Values estimated by a neural network:

According to ML-HSE06+SOC, the junction between Ga0.5625In0.4375P and Ga0.75Al0.25As, strained to AlAs0.9375P0.0625 (110) (remark: this method failed a lab check) has an Ev(In0.4375Ga0.5625P) - Ev(Al0.25Ga0.75As) of -0.33 eV.